Crystal & Space group & System & Method & Remark & Result \\
\hline
Ga$_{3}$Al$_{13}$ & No. 38 & (100) surface & an ML model of the study of adsorption in HSE06+D4 (starting from r2SCAN's structures) & - & HSE06-D4 adsorption energy of CO -0.56 eV \\
gallium & No. 194 & tin dissolved at low concentration & ML-r2SCAN & - & solution enthalpy referenced to the pure solute element 0.70 eV \\
interface between TiN(001) and LiYF$_{4}$(112) (scheelite type) & - & - & ML-r2SCAN+rVV10 with HSE06 band edges & - & Schottky barrier height for electrons 2.67 eV \\
β-Al0.5Lu0.25Ga1.25O3/β-Al1.25In0.25Ga0.5O3 on β-Ga2O3(010) & - & - & an ML model of a dielectric-dependent hybrid + spin-orbit coupling & this method failed a lab check & valence band lineup (first layer measured from the second layer) 0.30 eV \\
LuIr$_{2}$(111) (Fd$\bar{3}$m) on Sr$_{3}$Ti$_{2}$O$_{7}$(001) (I4/mmm) & - & - & ML-r2SCAN+rVV10 with HSE06 band edges & this method failed a lab check & Schottky barrier height for electrons 0.07 eV \\
Li3NiGe4 & R3 & (3-1-21) surface & ML-r2SCAN & - & specific surface energy 0.65 J m-2 \\
InAlF$_{6}$ & No. 148 & - & ML-r2SCAN+U and HSE06 & - & electronic dielectric constant 2.05 \\
GaPdAl$_{2}$ & No. 63 & - & ML-r2SCAN, quasi-harmonic to first order & - & mean linear thermal expansion coefficient at 300 K from r2SCAN 14.1 ppm/°C \\